Machine-learning estimates, not calculations

| Formula | Space group | Case | Functional | Pairing energy (C_Hf^4- + Si_Hf^2- -> (C_Hf–Si_Hf)^6-, isolated defects minus complex) [eV] |
|---|---|---|---|---|
| monoclinic HfO2 | P21/c | C on Hf's site next to Si on Hf's site | surrogate HSE | -0.07 |